Approximate values from a learned model for known or invented materials (not first-principles results).

With ML-r2SCAN with HSE06 band edges, we obtain for the La/AlN (0001) metal-semiconductor junction (remark: this method failed a lab check) an n-SBH of 2.2 eV.